Learned estimates of DFT results for possibly hypothetical materials (not simulated directly).

According to ML-RPBE, the (131) orthorhombic Sc2U surface (No. 65) has a CO adsorption energy (RPBE) of -2.70 eV.

At the ML model of the study of adsorption in HSE06 (starting from r2SCAN+rVV10's structures) level, the (100) orthorhombic GaCa3Sb3 surface (No. 62) shows a HSE06 adsorption energy of O of -0.06 eV.

At the ML model of the study of adsorption in HSE06+D4 (starting from r2SCAN's structures) level, the (11-1) monoclinic Ta2Zn3O8 surface (No. 15) shows an adsorption energy ΔE_H calculated with HSE06+D4 of 0.77 eV.

According to ML-RPBE, the (231) tetragonal PdAu4 surface (No. 87) has an E_ads(O) from RPBE of 2.35 eV.

According to ML-RPBE, the (100) surface of La2Sc2ZrSiO (C2/m) has an E_ads(H) from RPBE of -0.81 eV.

At the ML-r²SCAN level, the (001) tetragonal BiThTe surface (No. 129) shows an E_ads of CH3 (r2SCAN) of 0.53 eV.

At the ML model of the study of adsorption in HSE06 (starting from r2SCAN+rVV10's structures) level, the (100) cubic ZnO surface (No. 225) shows a HSE06 adsorption energy of O of 3.70 eV.

According to an ML model of the study of adsorption in HSE06+D4 (starting from r2SCAN's structures), the (111) triclinic Cd2MnP2O8 surface (No. 2) has an adsorption energy ΔE_C calculated with HSE06+D4 of 4.80 eV.

According to ML-RPBE, the (121) orthorhombic La2Sc3U3Si8Ni4 surface (No. 71) has a NH2 adsorption energy (RPBE) of -1.11 eV.

At the ML-r²SCAN level, the (210) orthorhombic Pd10SrP6 surface (No. 62) shows an Ead of H using r²SCAN of -0.41 eV.

According to an ML model of the study of adsorption in HSE06+D4 (starting from r2SCAN's structures), the (211) cubic ZnAl surface (No. 221) has an adsorption energy ΔE_H calculated with HSE06+D4 of -0.07 eV.

According to an ML model of the study of adsorption in HSE06+D4 (starting from r2SCAN's structures), the (010) monoclinic InCu2TeS2 surface (No. 9) has an adsorption energy ΔE_N calculated with HSE06+D4 of 2.04 eV.

At the ML model of the study of adsorption in HSE06+D4 (starting from r2SCAN's structures) level, the (001) tetragonal Sn2BiLi3O8 surface (No. 96) shows an adsorption energy ΔE_H calculated with HSE06+D4 of -2.65 eV.

According to ML-RPBE, the (101) orthorhombic SnTiZr surface (No. 62) has an E_ads(H) from RPBE of -1.12 eV.

At the ML-RPBE level, the (001) tetragonal AlGa26TaTi8SrO5 surface (No. 107) shows an E_ads(H) from RPBE of -0.08 eV.

At the ML-RPBE level, the (113) tetragonal InTiHf2B surface (No. 123) shows an OH adsorption energy (RPBE) of -2.04 eV.

At the ML-r²SCAN level, the (001) monoclinic Ir4Fe surface (No. 12) shows an E_ads of H2O (r2SCAN) of -0.58 eV.

At the ML model of the study of adsorption in HSE06 (starting from r2SCAN's structures) level, the (100) cubic Co3S4 surface (No. 227) shows a HSE06 adsorption energy of O of 2.03 eV.

According to ML-r²SCAN, the (001) tetragonal InReTi2 surface (No. 123) has an E_ads of CO (r2SCAN) of -3.22 eV.

At the ML model of the study of adsorption in HSE06 (starting from r2SCAN's structures) level, the (10-11) rhombohedral SnPt6Ni surface (No. 166) shows an adsorption energy E_ads of H2O calculated with the HSE06 hybrid functional of -0.46 eV.

According to an ML model of the study of adsorption in HSE06+D4 (starting from r2SCAN+rVV10's structures), the (11-20) rhombohedral Sn3GeS4 surface (No. 160) has an adsorption energy ΔE_O calculated with HSE06+D4 of 1.12 eV.

According to ML-RPBE, the (010) orthorhombic PdErGe surface (No. 44) has an E_ads(Cl) from RPBE of -2.27 eV.

According to ML-RPBE, the (110) orthorhombic Pd3Se2 surface (No. 63) has an E_ads(O) from RPBE of 2.06 eV.

At the ML-r²SCAN level, the (0001) trigonal Sc2BaO6 surface (No. 162) shows an Ead of N using r²SCAN of 1.89 eV.